Surrogate-model predictions

Pm-3m NdZn(111)/Fddd BaAu2P4(001)
functional: ML-predicted r2SCAN+rVV10
remark: this method failed a lab check: work of separation
work of separation: 2.2 J/m²

P63/mmc Ru(10-10) on P6/mmm CoSn(0001)
functional: ML-predicted r2SCAN+rVV10
work of separation: 4.6 J/m²

Pnma PtSi(100)/F-43m TiPtSn(110)
functional: ML-predicted r2SCAN+rVV10
remark: this method failed a lab check: work of separation
work of separation: 3 J/m²

P4/mcc NbTe4(100)/P-3m1 SrMg2N2(0001)
functional: ML-predicted r2SCAN+rVV10
remark: this method failed a lab check: work of separation
work of separation: 0.6 J/m²

Pm-3m TmAu(100)/R-3m PdCoO2(0001)
functional: ML-predicted r2SCAN+rVV10
work of separation: 5.5 J/m²

Fddd TiGe2(111)/P6/mmm VB2(10-12)
functional: ML-predicted r2SCAN+rVV10
work of separation: 3.2 J/m²

P6_3/mmc Tm(10-10)/Pbcn Rh2O3(010)
functional: ML-predicted r2SCAN+rVV10
remark: this method failed a lab check: work of separation
work of separation: 5.7 J/m²

P6_3mc Ru7B3(10-10)/R-3c GaF3(10-14)
functional: ML-predicted r2SCAN+rVV10
remark: this method failed a lab check: work of separation
work of separation: 1.2 J/m²

Fm-3m HgF2(111)/Fm-3m K2PtCl6(111)
functional: ML-predicted r2SCAN+rVV10
work of separation: 0.4 J/m²

P-3m1 Ni2In3(10-10)/Fm-3m HfN(100)
functional: ML-predicted r2SCAN+rVV10
work of separation: 2.2 J/m²

Cu3Au(111) on a polar orthorhombic hafnia-type HfO2(100) substrate
functional: ML-predicted r2SCAN+rVV10
remark: this method failed a lab check: a work of adhesion's change between two substrates
work of separation: 0.9 J/m²

Pm-3m TiRe(100)/Pnma SrRuO3(100)
functional: ML-predicted r2SCAN+rVV10
work of separation: 3.5 J/m²

Ba(110) on a Pb-ended PbTiO3(100) substrate
functional: ML-predicted r2SCAN+rVV10
remark: this method failed a lab check: a work of adhesion's change between two substrates
work of separation: 0.9 J/m²

I4/mcm Cr5B3(001)/Pm-3m Ni3Ge(100)
functional: ML-predicted r2SCAN+rVV10
work of separation: 6.5 J/m²

I4/mcm Nb5Si3(100)/Pmmn CuTe(001)
functional: ML-predicted r2SCAN+rVV10
work of separation: 1.9 J/m²

Cmcm TaB(010) on F-43m CdS(110)
functional: ML-predicted r2SCAN+rVV10
remark: this method failed a lab check: work of separation
work of separation: 2.3 J/m²